Approximate values from a learned model for real and hypothetical materials (not first-principles results)

orthorhombic Sr₂HgO₂At₂ (Pmn2₁), (011) face | ML-r2SCAN+rVV10 | valence band maximum below the vacuum level: 5.36 eV
monoclinic Zr₆C₂NS₃ (C2/m), (112) face | ML-LDA | electron work function: 3.22 eV
tetragonal CoCuZnGa (P4mm) | ML-HSE | predicted E_g: 0.00 eV
rhombohedral La₂Nb₂HfO₁₀ (R-3m), (01-15) face | ML-r²SCAN | valence band maximum below the vacuum level: 6.62 eV
trigonal Sr₃Ge₆O₉N₄ (P3) | ML-r²SCAN | predicted E_g: 3.65 eV
orthorhombic ZrGe₂ (010)/cubic ZnS (100) stack, lattice match 2 | ML-r2SCAN+rVV10 with HSE06 band edges (remark: this method failed a lab check) | Φ_Bn: 1.42 eV
orthorhombic Nb₃Bi₁₃Ag₄ (Pmma) | ML-r²SCAN | shear elastic modulus: 19.5 GPa
Ti4Si10NiPt6 (P6mm) | ML-r²SCAN | enthalpy of formation: -0.72 eV/atom
tetragonal VIn₂CO₇ (P-42₁c) | ML-r2SCAN+rVV10 | effective mass (holes): 12.3 m₀
Mg2Pt3In (P-3m1) | ML-r²SCAN | enthalpy of formation: -0.78 eV/atom
Ba2GeOF6 (Cc) | ML-r²SCAN (remark: without LO-TO splitting) | highest Γ-point phonon frequency: 820 1/cm
orthorhombic Ba₂MgPt₃O₃ (Fmm2) | ML-r²SCAN | predicted E_g: 0.00 eV
glassy Al₅₄Zr₄₆ | ML-r²SCAN (remark: a learned potential made the glass; the modulus is about 15% above a fully relaxed glass's) | Young's modulus E: 116 GPa
amorphous Te56Mo39In5 oxide | ML-r2SCAN+rVV10 (remark: a learned potential made the glass) | dens.: 5.48 g cm⁻³
amorphous Sb68Ge19W13 oxide | ML-r2SCAN with HSE06's shift (remark: a learned potential made the glass; this method failed a lab check) | predicted Tauc gap: 3.51 eV
Ga₁₁Ge₂₃Sb₂₃S₄₃ glass | ML-HSE (remark: a learned potential made the glass) | predicted bandgap energy with band tails omitted: 1.75 eV